Estimates, from a fitted model

Each compound, then its ML-estimated volume per atom [Å³ per atom]
CsMgInS3 = 28.7
K2MnC4O4 = 15.55
KAg2VS4 = 23.6
Ba2HoIrO6 = 14.53
Ca2NiTeO6 = 11.52
Ba2MgAs4H6O16 = 11.84
Mg0.1Cu0.4Zn0.5Fe0.38Ga1.62O4 = 10.44
Na0.75Ag2.25Sb = 22.0
LaSbBr2O2 = 21.7
TbP2Pd = 17.71
HgSiGaN3 = 12.10
Na2H7Si4O6 = 12.73
Na4FeO4F2 = 12.98
orthorhombic MgCrSeO6 (P21212, no. 18) = 11.31
FeEu2CI3N2 = 26.4
Al4Zn13Ge2Sb2O28 = 11.50